Estimates from a network trained on simulations for possibly hypothetical materials.

- Y3PuGe3 (C2, #5), (100) face: ML-RPBE energy of hydrogen adsorption with the revised Perdew–Burke–Ernzerhof (RPBE) functional -0.62 eV
- C14H6Cu8Si (C2/c, #15): ML-r²SCAN+rVV10 CBM effective mass 0.81 m_0
- SrCaAuTe3 (Cmcm): ML-r²SCAN+rVV10 E_f -1.21 eV per atom
- Cmcm CaSO4(100) on Fm-3m GeTe(111): ML-r²SCAN+rVV10 with HSE06 band edges band offset VBM(film) − VBM(substrate) -4.67 eV
- Ag4As3Si (Pm, #6): ML-DFT-HSE06 predicted bandgap energy 0.00 eV
- MgMo in contact with Al2O3, with 7 O/nm² at the interface: ML-DFT-r2SCAN (remark: a learned potential made the glass) work per unit area to separate the interface without relaxation 2.52 J/m²
- cubic ScPt(110) contact to hexagonal AlN(10-10): ML-r²SCAN+rVV10 with HSE06 band edges (remark: this method failed a lab check) n-type SBH 2.70 eV
- FeCd2 (Cmce, #64), neutral missing cadmium atom (v_{Cd}), Cd-rich growth conditions: ML-DFT-r2SCAN E_form 0.74 eV
- KLi3Y2Zn2Te5 (I4/mmm): ML-DFT-r2SCAN E_f -1.11 eV per atom
- MnAuP8 (P-31c, #163), neutral missing phosphorus atom (v_{P}), P-rich growth conditions: ML-DFT-r2SCAN E_form 1.12 eV
- GaAs/Al0.5Ga0.5As0.75P0.25 heterojunction, pseudomorphic on GaAs(001): ML-HSE06 + SOC (remark: this method failed a lab check) band offset VBM(first layer) − VBM(second layer) 0.38 eV
- Ca2HBr2At (P-4m2, #115): ML-DFT-r2SCAN E_f -1.73 eV per atom
- largely disordered AuZr in contact with HfO2: ML-DFT-r2SCAN (remark: a learned potential made the glass) work per unit area to separate the interface without relaxation 3.51 J/m²
- InP0.6875Sb0.3125/InAs on AlSb(001): ML-HSE06 + SOC (remark: this method failed a lab check) band offset CBM(second layer) − CBM(first layer) -0.38 eV
- C4H5CuN2S3 (P21/c, #14): ML-DFT-r2SCAN bulk modulus B 13.9 GPa
- AgMg(110) on CeO2(111) (fluorite structure): ML-r²SCAN+rVV10 (remark: this method failed a lab check) interfacial cleavage energy 1.45 J/m²